Approximate values: calculated results with some random noise added.

For Si vacancy in zinc-blende SiGe (F-43m, an ordered alloy), the (0/-) CTL above the VBM at the approximate DFT (r2SCAN) level of theory is about 0.5 eV.
For the complex formed by a N-on-Se substitution and the W vacancy in 2H-tungsten(IV) selenide (remark: N_Se–v_W(0) is lower with its parts further apart; at or just beyond a band edge in HSE06), approximate hybrid DFT (HSE06) gives the (+/0) CTL above the VBM as about -0.19 eV.
Within the approximate DFT (r2SCAN) approximation, the (0/2-) CTL above the VBM for the complex formed by a C-on-N substitution and F in an interstitial position in GaN (gallium(III) nitride) (remark: C_N–F_i can rearrange into a lower defect) takes the value about 1.0 eV.
We report the approximate hybrid DFT (HSE06) (2+/0) CTL above the VBM for the complex formed by an As-on-Si substitution and a P-on-Si substitution in 4H-carborundum (P63mc) as about 2.41 eV.
We consider the complex formed by a Zn-on-Ga substitution and the As vacancy in GaAs (gallium(III) arsenide) (remark: the host may rearrange around Zn_Ga–v_As(-2)), for which the approximate hybrid DFT (HSE06) (0/2-) CTL above the VBM is 1.2 eV.
In the case of the complex formed by a La-on-Hf substitution and Li in an interstitial position in monoclinic hafnium dioxide (remark: some electrons of La_Hf–Li_i(-1) may be the host's own), the (0/-) CTL above the VBM from approximate hybrid DFT (HSE06) is 5.83 eV.
Evaluating the (+/0) CTL above the VBM for As on Ga's site next to Zn on Ga's site in zinc-blende GaAs (F-43m) with approximate hybrid DFT (HSE06) gives 0.1 eV.
The entry for the complex formed by a Si-on-Zr substitution and a Ti-on-Zr substitution in m-zirconium oxide records the approximate DFT (r2SCAN) (0/-) CTL above the VBM as 2.9 eV.
Our approximate DFT (r2SCAN) estimate of the (-/2-) CTL above the VBM for a nitrogen–silicon divacancy in Si2N2O (disilicon dinitride oxide) (Cmc21) (remark: v_N–v_Si(-1) can rearrange into a lower defect; v_N–v_Si(-2) can rearrange into a lower defect; v_N–v_Si can rearrange into a lower defect) is about 2.24 eV.
For the complex formed by a Li-on-Ga substitution and a Li-on-Ga substitution in beta-gallia (remark: Li_Ga–Li_Ga(-4) may not be converged), the (3-/4-) CTL above the VBM expected from approximate PBE0 is about 3.2 eV.
Entry for the complex formed by an O-on-N substitution and an O-on-N substitution in β-trisilicon tetranitride (P63/m) (remark: the host may rearrange around O_N–O_N(-2); some electrons of O_N–O_N(-3) may be the host's own): approximate hybrid DFT (HSE06) (2-/3-) CTL above the VBM = about 5.36 eV.
If approximate hybrid DFT (HSE06) is used for the complex formed by a N-on-O substitution and the O vacancy in monoclinic zirconium oxide (P21/c), the resulting (4+/+) CTL above the VBM is about 1.25 eV.
The (+/0) CTL above the VBM for Ga on Ti's site in rutile TiO2 (P42/mnm) (remark: sensitive to the host's soft mode), according to approximate hybrid DFT (HSE06), is about 0.40 eV.
The approximate DFT (r2SCAN) result for the (3+/2+) CTL above the VBM of the complex formed by a N-on-Se substitution and a N-on-Se substitution in ZnSe (zinc(II) selenide) (remark: the host may rearrange around N_Se–N_Se(+2)) is about -0.44 eV.
For Be on Si's site next to Mg on Si's site in 4H-SiC (P63mc), the approximate DFT (r2SCAN) (-/2-) CTL above the VBM is about 0.56 eV.
The (-/3-) CTL above the VBM that approximate DFT (r2SCAN) assigns to the complex formed by a C-on-O substitution and a Ta-on-Hf substitution in ordered Hf0.5Zr0.5O2 (Pc, modeled as an ordered alloy) is about 4.54 eV.
Here the (0/2-) CTL above the VBM for the complex formed by a N-on-O substitution and H in an interstitial position in rhombohedral lanthanum aluminum oxide (R-3c) is given by approximate hybrid DFT (HSE06) as about 5.0 eV.
